CrFeAsCl [P2/m, No. 10] was studied in ML-r²SCAN+rVV10, where its site magnetic moment (max.) equals 3.3 μB.

Within ML-r²SCANh, Al14Zr12O45 [P1, No. 1] is found to have an estimated Eg^SOC of 5.3 eV.

Y3AuPd2Sn3 [P-62m, No. 189] was studied in ML-DFT (r2SCAN), where its V/N equals 22 Å^3/atom.

LiCu(SeO4)F [P-1, No. 2] was studied in ML-r²SCAN+U, where its energy offset ΔE to the next same-spin valence band equals 0.04 eV.

The (001) surface of Ag2CdGeS4 [I-42m, No. 121] (from the bulk band edges) was studied in ML-hybrid DFT (HSE06), where its CBM depth below vacuum equals 4.1 eV.

Au3Ti2O [R-3m, No. 166] was studied in ML-DFT (r2SCAN), where its magnetic moment equals 0.00 μB/atom.

Within ML-hybrid DFT (HSE06), KZn2YF8 [I-4m2, No. 119] is found to have an estimated Eg^SOC of 7.2 eV.

Rb2NaMn(CN)6 [C222_1, No. 20] was studied in ML-DFT (r2SCAN), where its vibrational free energy F_vib at T = 50 K equals 90 meV atom⁻¹.

Y4PC2 [Cm] was studied in ML-DFT (r2SCAN), where its magnetic moment equals 0.09 μB/atom.

Within ML-r²SCAN+U, Ni2CoMoO6 [Pc, No. 7] (at a temperature of 300 K) is found to have a lattice thermal diffusivity (D_lat) of 1.9 mm²/s.

Sc2TiPt9 [P4/mmm, No. 123] was studied in ML-DFT (r2SCAN), where its transverse acoustic velocity equals 2.5 km s⁻¹.

Within ML-DFT (r2SCAN), Rb2ZnSnF6 [Fm-3m, No. 225] (at a temperature of 300 K) is found to have a mode-heat-capacity-weighted average anharmonic linewidth as a percentage of frequency of 7.9.

Ti3Mn2Si5Mo8 [P4/mmm, No. 123] was studied in ML-DFT (r2SCAN), where its ε2 at 0.75 eV excluding the intraband (Drude) term equals 62.

a film of LuIr2(111) on rhombohedral LaAlO3(0001) was studied in ML-r²SCAN+rVV10, where its interface dipole (ID) equals 0.6 eV.

Within ML-DFT (r2SCAN), a neutral S vacancy in Al4CuTeS10 [P213] is found to have a vacancy-induced Δμ_tot of -0.01 μB.

Within ML-r²SCAN+rVV10, Rb3Sb3US8 [R3m] is found to have an energy offset ΔE to the next same-spin valence band of 0.03 eV.